Estimates for ideal, clean interfaces

* P42/nmc Nb4O5(100) on Fm-3m PaAs(100): surrogate r²SCAN+rVV10 ideal work of separation (W_sep) 2.8 J m⁻²
* I4/mmm Gd2BiO2(001) on P-43m Cu3NbSe4(110): surrogate r²SCAN+rVV10 (remark: this method failed a lab check: work of separation) ideal work of separation (W_sep) 1.8 J m⁻²
* Pb (001) on a SnO2 (101) substrate: surrogate r²SCAN+rVV10 (remark: this method failed a lab check: a work of adhesion's change between two substrates) separation work 1 J m⁻²
* Ni3S2 (21-31) grown on RbHoSe2 (10-14): surrogate r²SCAN+rVV10 (remark: this method failed a lab check: work of separation) ideal work of separation (W_sep) 0.7 J m⁻²
* P-6m2 MoC(10-10) on Pnma PdGe(111): surrogate r²SCAN+rVV10 ideal work of separation (W_sep) 2.7 J m⁻²
* I41/amd Sn(100) on I-42m V3S(110): surrogate r²SCAN+rVV10 ideal work of separation (W_sep) 1.9 J m⁻²
* ZrB12 (100) grown on InN (10-10): surrogate r²SCAN+rVV10 (remark: this method failed a lab check: work of separation) ideal work of separation (W_sep) 2.3 J m⁻²
* C2/m Nb2Se(001) on Pm-3m LaZn(110): surrogate r²SCAN+rVV10 ideal work of separation (W_sep) 1.5 J m⁻²
* Au (110) grown on ZnSiO3 (010): surrogate r²SCAN+rVV10 (remark: this method failed a lab check: work of separation) ideal work of separation (W_sep) 0.8 J m⁻²